Estimates for ideal, clean interfaces

Q: What does surrogate r²SCAN+rVV10 give for Cmmm Nb5B6(010) on Fm-3m VH2(110)?
A: The ideal work of separation (W_sep) is 3.65 J m-2.

Q: What does surrogate r²SCAN+rVV10 give for the CuPd(110)/TaN-terminated tantalum nitride (11−21) (ε-TaN structure) interface (remark: this method has passed no lab check, and failed one on pairs that react)?
A: The separation work is 3.1 J m-2.

Q: What does surrogate r²SCAN+rVV10 give for a film of B2 TmTl(111) on CsCl-type TiTc(100)?
A: The ideal work of separation (W_sep) is 3.28 J m-2.

Task: estimate the surrogate r²SCAN+rVV10 result for a film of silica(100) (P4_12_12) on B3 beryllium telluride (110).
Answer: ideal work of separation (W_sep) 1.84 J m-2